Crystal, Symmetry, Case, Method, Remark, Result
La-Al compound La₃Al, "P6₃/mmc, No. 194", (101̄0) face, ML-r²SCAN, -, work function 2.80 eV
Sb(0001) on Al-ended Ta2AlC(0001) (211 MAX structure), -, -, ML-r²SCAN+rVV10, this method failed a lab check, work of separation 1.04 J/m²
bilayer LaTeI, -, -, ML-r²SCAN+rVV10, this method failed a lab check, work of separation 0.199 J/m²
Ge4CO, Pnc2, -, ML-r²SCAN, -, resistivity at 300 K 38.5 μΩ cm